a-Ta₀.₆Si₀.₄O₁.₆₇N₀.₄₂ gate dielectric on AlGaAs₂ by ML-r2SCAN with hybrid band edges (remark: a learned potential made the glass; this method failed a lab check) => conduction band discontinuity (Ta₀.₆Si₀.₄O₁.₆₇N₀.₄₂ relative to AlGaAs₂) 0.45 eV
amorphous Sb22As37Se41 by ML-r2SCAN with HSE06's shift (remark: a learned potential made the glass; this method failed a lab check) => predicted optical band gap (Tauc) 1.09 eV
Sb (space group R3̄m, #166), dilute Al dopant by ML-r2SCAN+rVV10 => E_sol relative to the pure solute element 0.34 eV
AlScSr₂S₅ (space group Cmc2₁, #36) by ML-r²SCAN => εs 12.8
Cu₂LiAsSe₄ (space group I4̄2m, #121), at 300 K by ML-r2SCAN+rVV10 => phonon thermal conductivity of the isotopically pure crystal 3.6 W/(m K)
CoAl(110) deposited on wolframite-structured ZnWO₄(010) by ML-r2SCAN+rVV10 (remark: this method failed a lab check) => work of separation 1.04 J m⁻²
GaAsSb (Sb content 81.25%)/AlGaSb (Al content 75%) heterojunction, (001) orientation, at the in-plane lattice constant of GaSb by ML-HSE06 + spin-orbit coupling (remark: this method failed a lab check) => conduction band offset of Al₀.₇₅Ga₀.₂₅Sb with respect to GaAs₀.₁₈₇₅Sb₀.₈₁₂₅ 0.69 eV
TiGa₄O₈ (space group C2/m, #12), Ga on the Ti site by ML-DD-RSH-CAM (remark: further charges may be stable) => (+/0) level relative to the valence band maximum 1.55 eV
a-Tm₀.₇La₀.₃O₁.₂₉N₀.₁₄ gate dielectric on Si by ML-r2SCAN with hybrid band edges (remark: a learned potential made the glass; this method failed a lab check; 4f levels left out) => conduction band discontinuity (Tm₀.₇La₀.₃O₁.₂₉N₀.₁₄ relative to Si) 1.54 eV
amorphous Si86As14 oxide by an ML model of a learned potential => ρ 2.34 g/cm3
a-Ge–As–Te (3 at.% Ge, 36 at.% As and 61 at.% Te) by ML-r2SCAN+D3 (remark: a learned potential made the glass) => predicted electronic gap not counting tail states 0.98 eV
amorphous silicon tin gallium oxide (Sn/(Si+Sn+Ga) = 0.15, Ga/(Si+Sn+Ga) = 0.05) by ML-r2SCAN+rVV10 (remark: a learned potential made the glass) => modulus of elasticity 67 GPa
BeAg9Au4 (space group Fm-3m), (211) surface by ML-r²SCAN => vacuum work function 4.51 eV
Bi₈GaBa₄ (space group Pmm2, #25), (111) slab by ML-r²SCAN => E_ads(H) from r2SCAN 0.09 eV
CoNa₂TeO₆ (space group Cc, #9) by ML-HSE => predicted energy gap 3.05 eV
amorphous Te74Ti21Zr5 oxide by ML-r²SCAN (remark: a learned potential made the glass) => static k value 23.4